# Properties predicted by machine learning for known or invented materials (not first-principles results)

[ML-r²SCAN+rVV10 shifted to the HSE06 gap] triclinic RbCdAgSnCl6 (space group #1): Abbe no. = 21.0
[ML-r²SCAN+rVV10] Si2B11P (space group Cmc21): elastic stiffness C12 = 72 GPa
[ML-DFT-r2SCAN] monoclinic ZnAl2SiO6 (space group #15), at 300 K: phononic thermal diffusivity = 2.25 mm²/s
[ML-r²SCAN shifted to the HSE06 gap] PdGeF4 (space group C2/c): zero-frequency electronic birefringence Δn(0) = 0.194
[ML-DFT-r2SCAN] a-Ni61Ta39 (remark: a learned potential made the glass): average bond length d_avg = 2.668 Å
[ML-r²SCAN+rVV10] monoclinic Ca10Mg3Cd15P28 (space group #15): electron DOS mass mde = 0.99 m_0
[ML-DFT-r2SCAN] hexagonal TiNb6Sb2P (space group #187): bulk modulus under hydrostatic loading = 167 GPa
[ML-DFT-r2SCAN] tetragonal Sr3CdON2 (space group #123): electron mass parallel to the c-axis = 1.48 m_0
[ML-r²SCAN+U] orthorhombic BaS2O6 (space group #63): volumetric mass density = 3.24 g cm⁻³
[ML-r²SCAN with spin–orbit coupling] trigonal Ni2Pt(NH3)2(CN)6 (space group #164): α (VB spin splitting) = 0.0000 eV Å
[ML-DFT-r2SCAN] Sr2Rh6B (space group Fm-3m): position of the reflectivity dip = 438 nm
[ML-DFT-r2SCAN] tetragonal Pt7TlGa2 (space group #139): elastic stiffness C12 = 181 GPa
[ML-r²SCAN with spin–orbit coupling] tetragonal Tl2SiO5 (space group #141): α (VB spin splitting) = 0.0000 eV Å
[ML-r²SCAN shifted to the HSE06 gap] orthorhombic NaKMgCl4 (space group #74): ideal solar cell efficiency for a 0.5 μm thick absorber with direct absorption only = 0.0 %
[ML-DFT-r2SCAN] orthorhombic InLa2Zn (space group #62): estimated band gap including spin-orbit coupling = 0.00 eV
[ML-r²SCAN+rVV10, against HSE06's band edges] ScGaS3 (space group Cmc21), interstitial Li: energy separation between the deepest defect level and the nearest band edge = 0.316 eV
[ML-r²SCAN+rVV10 and r²SCAN] TiGeO3Se (space group Cmc21): total integrated IR intensity = 6926 km/mol
[ML-r²SCAN+rVV10 shifted to the HSE06 gap] monoclinic MgMn3In4Cu4Te12 (space group #3): E_onset (direct absorption, α = 10/μm) = 1.93 eV
[ML-DFT-r2SCAN] full-Heusler Ru2TiGe: ratio of bulk modulus to shear modulus = 1.87
[ML-DFT-r2SCAN] monoclinic Li2Ga2SeS3 (space group #5): vibrational free energy F_vib at T = 600 K = -108 meV per atom
[ML-r²SCAN+rVV10] tetragonal LiTh2Zn (space group #123): elastic modulus (E) = 74 GPa
[ML-r²SCAN+U] Be5O8 (space group P-1): mean atomic volume = 8.16 A^3/atom
[ML-DFT-r2SCAN] tetragonal Pd5HgP (space group #123): longitudinal sound velocity = 4.47 km/s
[ML-DFT-r2SCAN] orthorhombic Sr11Ca18La6 (space group #65): transverse sound velocity = 1.87 km/s
[ML-DFT-r2SCAN] rhombohedral GePd6P (space group #148): R at λ = 550 nm = 54.7 %
[ML-DFT-r2SCAN] orthorhombic gallium orthoborate (space group #62): Eb (electron polaron) = 151 meV
[ML-DFT-r2SCAN] Ca3PtZn8 (space group R-3m): reflectance at the dip = 61.0 %
[ML-DFT-r2SCAN] tetragonal Mn2Co5SrB2 (space group #127): mean atomic volume = 11.8 A^3/atom
[ML-r²SCAN+U] Nd4MnCrGa3O14 (space group I4/mmm): elastic stiffness C44 = 103.1 GPa
[ML-DFT-r2SCAN] tetragonal SrRhPtGe2 (space group #119): ε2 at 0.75 eV excluding the intraband (Drude) term = 30.2
[ML-DFT-r2SCAN] tetragonal Ag4Ge (space group #87): R at λ = 450 nm = 65.3 %
[ML-DFT-HSE06] monoclinic BaScSnWO5N (space group #8): estimated lowest direct bandgap = 2.82 eV